formula	theory	Schottky barrier height for electrons [eV]
Sn(100) on BeAl2O4(101) (olivine structure)	ML-r²SCAN+rVV10 with HSE06 band edges	4.57
Ag(001) on Nb2O5(100) (B-type pentoxide structure)	ML-r²SCAN+rVV10 with HSE06 band edges	0.27
Na(110) on top of YVO₄(110)	ML-r²SCAN+rVV10 with HSE06 band edges	0.13
Fe(110) on LaScO3(001) (orthorhombic perovskite structure)	ML-r²SCAN+rVV10 with HSE06 band edges	1.89
Ga(010) on SnO2(100) (rutile structure)	ML-r²SCAN+rVV10 with HSE06 band edges	-0.55
V(110) on top of MgSiN₂(100)	ML-r²SCAN+rVV10 with HSE06 band edges	2.52
Zn(0001) on top of NaCl(001)	ML-r²SCAN+rVV10 with HSE06 band edges	3.07
CuPd(110) on top of AlPO₄(101̄2)	ML-r²SCAN+rVV10 with HSE06 band edges	3.23
Ti(0001) on KBr(001) (rock salt structure)	ML-r²SCAN+rVV10 with HSE06 band edges	0.92
Ni(111) on top of 4H-structured SiC(101̄0)	ML-r²SCAN+rVV10 with HSE06 band edges	1.76
W(110) on top of SrMoO₄(001)	ML-r²SCAN+rVV10 with HSE06 band edges	0.84
Na(110) on Y2Si2O7(111) (thortveitite structure)	ML-r²SCAN+rVV10 with HSE06 band edges	1.28
TiAl(101) on BaSO4(100) (baryte structure)	ML-r²SCAN+rVV10 with HSE06 band edges	2.57
Al(111) on top of α-cristobalite-structured SiO₂(101)	ML-r²SCAN+rVV10 with HSE06 band edges	3.25
Ti(0001) on top of MgTiO₃(0001)	ML-r²SCAN+rVV10 with HSE06 band edges	0.49
Hf(0001) on top of AlF₃(101̄0)	ML-r²SCAN+rVV10 with HSE06 band edges	3.18
Pt(001) on top of BaO(110)	ML-r²SCAN+rVV10 with HSE06 band edges	1.31
Os(0001) on top of MgWO₄(1̄11)	ML-r²SCAN+rVV10 with HSE06 band edges	1.14
RuAl(110) on top of La₂SiO₅(100)	ML-r²SCAN+rVV10 with HSE06 band edges	2.64
Ni(001) on top of corundum-structured Ga₂O₃(0001)	ML-r²SCAN+rVV10 with HSE06 band edges	1.57
Sb(0001) on Li2O(111) (antifluorite structure)	ML-r²SCAN+rVV10 with HSE06 band edges	5.43
Ag(111) on SiO2(001) (α-cristobalite structure)	ML-r²SCAN+rVV10 with HSE06 band edges	3.51
Pt₃Sn(111) on top of α-silicon nitride-structured Si₃N₄(101̄0)	ML-r²SCAN+rVV10 with HSE06 band edges	4.52
Rh(001) on top of Li₂SiO₃(100)	ML-r²SCAN+rVV10 with HSE06 band edges	3.35
Ir(001) on PbF2(111) (fluorite structure)	ML-r²SCAN+rVV10 with HSE06 band edges	3.01
Pd(111) on top of YPO₄(100)	ML-r²SCAN+rVV10 with HSE06 band edges	4.30
Ag(001) on top of Bi₂O₃(1̄01)	ML-r²SCAN+rVV10 with HSE06 band edges	1.43
V(110) on top of YPO₄(100)	ML-r²SCAN+rVV10 with HSE06 band edges	3.11
Bi(0001) on top of NaTaO₃(120)	ML-r²SCAN+rVV10 with HSE06 band edges	0.19
Pd(001) on top of Bi₂O₃(010)	ML-r²SCAN+rVV10 with HSE06 band edges	1.64
Ni(001) on top of ZnF₂(110)	ML-r²SCAN+rVV10 with HSE06 band edges	1.71
Mo(110) on top of Li₂CO₃(001)	ML-r²SCAN+rVV10 with HSE06 band edges	3.33